* Cu3ZnTe4 (Cm): ML-r2SCAN+rVV10 bulk modulus 59 GPa
* YZr4Sb6 (Cmcm): ML-PBEsol bulk modulus 89 GPa
* CaIn5Ga4Ag (P3m1): ML-r2SCAN bulk modulus 50.7 GPa
* ScVCr4 (F-43m): ML-r2SCAN bulk modulus 153 GPa
* Rb3Sc2NpS6 (C2/m): ML-r2SCAN+rVV10 bulk modulus 51.2 GPa
* V4ZnIr (Cmmm): ML-r2SCAN bulk modulus 200 GPa
* TiV3O8 (Cm): ML-r2SCAN bulk modulus 174 GPa
* CaLa2Co (P-3m1): ML-r2SCAN bulk modulus 24.4 GPa
* Al4Fe3Co4Ni2Rh (P-1): ML-r2SCAN bulk modulus 183 GPa
* Ge25Bi12As8 (P-6m2): ML-r2SCAN+rVV10 bulk modulus 45.3 GPa
* Rb2Na2Cr5O10 (P21): ML-r2SCAN+U bulk modulus 77 GPa
* CaLaAlSiO6 (F-43m): ML-r2SCAN+U bulk modulus 222 GPa
* LaV2SeS2 (P-3m1): ML-r2SCAN bulk modulus 83 GPa
* SrCa2Zn8Cr4Cu2Ag (P-6m2): ML-r2SCAN bulk modulus 68 GPa
* P9Ga14O2 (P21): ML-r2SCAN+rVV10 bulk modulus 79 GPa
* Pt2SnSiSe2 (P21): ML-r2SCAN+rVV10 bulk modulus 133 GPa